Machine-learning estimates, not calculations

formula & case & theory & remark & -2/-4 ionization level above the VBM [eV] \\
\hline
Hf0.5Zr0.5O2 in hafnia's polar orthorhombic form, with Hf and Zr in alternate (001) planes & Sc in place of one Zr atom beside Ga substituting for Zr & estimated HSE06 & shallow levels aren't counted & 5.47 \\